Every entry in this file is a machine-learned estimate of what the listed functional would return, not a calculated or measured result. Some random noise has been added.

For a system consisting of a Nb–Ta defect pair (Nb(Si)–Ta(i)) in zinc-blende SiGe (F-43m, alloy with ordered site occupancy), the ML-predicted HSE pair binding energy (neutral defects, positive means attraction) is 1.45 eV.
Modelling the complex formed by scandium at the germanium position and strontium at the germanium position (Sc_Ge–Sr_Ge) in zinc-blende Si₀.₅Ge₀.₅ (F4̄3m, cubic, alloy with ordered site occupancy) with ML-predicted HSE, one finds that the binding energy (positive if they attract) (between neutral defects) is 1.38 eV.
We report the ML-predicted HSE cluster binding energy (isolated neutral vacancy and dopants minus the neutral cluster) for a vacancy decorated with three Zn and one Bi on adjacent substitutional sites in α-germanium as about 5.4 eV.
Density functional theory with ML-predicted HSE puts the binding energy (energy cost of separating the pair) for neutral pair from neutral constituents for a vanadium-for-silicon substitution paired with an iron-for-silicon substitution in zinc-blende Si0.5Ge0.5 (alloy in an ordered configuration) at 1.0 eV.
The ML-predicted HSE result for the E_bind (neutral pair from neutral constituents, energy cost of separating the pair) of Br on Si's site next to Y on Si's site in diamond cubic Si (Fd-3m) is about 3.2 eV.
At the ML-predicted HSE level, the complex binding energy (energy released on pairing) for neutral defects for the Ba(Ge)-F(Ge) complex in zinc-blende SiGe (an ordered alloy) is 3.06 eV.
Note on H at an interstitial site added to the vacancy-centred C3V cluster in Si (remark: all defects neutral): interstitial trapping energy with ML-predicted HSE is about 3.0 eV.
For a system consisting of the Pt–Pt complex (Pt_Si–Pt_i) in Si, the ML-predicted HSE association energy for neutral pair from neutral constituents (positive = bound) is 1.7 eV.
Result for Ge on Si's site next to interstitial Cr in diamond cubic Si (Fd-3m), ML-predicted HSE level, pairing energy for neutral pair from neutral constituents (> 0 is attractive): about 0.1 eV.
The ML-predicted HSE pairing energy (isolated defects minus complex) for neutral pair from neutral constituents for As on Ge's site next to P on Ge's site in zinc-blende SiGe (F-43m, an ordered alloy) is 0.89 eV.
In this work, the neutral-interstitial binding energy for diamond-cubic germanium (Fd-3m) containing the Al interstitial attached to a monovacancy with one Si substituted in its first shell at the ML-predicted HSE level is 6.1 eV.
The table lists the ML-predicted HSE E_bind (neutral pair from neutral constituents, positive if bound) for a hafnium–hafnium defect pair (Hf_i–Hf_i) in zinc-blende Si0.5Ge0.5 (F-43m, long-range-ordered alloy) as 1.7 eV.
With the ML-predicted HSE functional, the Eb (isolated defects minus complex) for neutral pair from neutral constituents for a Zr–Sb defect pair (Zr_{i}–Sb_{Ge}) in zinc blende SiGe (ordered alloy) works out to 0.4 eV.
Evaluating the sequential binding energy (energy with which the preformed neutral cluster holds one further neutral interstitial) for the Bi4V complex in diamond cubic Si (Fd-3m) with interstitial Ru attached with ML-predicted HSE gives 0.5 eV.
The ML-predicted HSE value of the binding energy (positive if they attract) (between neutral defects) for a W–As defect pair (W_Ge–As_Ge) in zincblende Si0.5Ge0.5 (ordered alloy) is 1.2 eV.
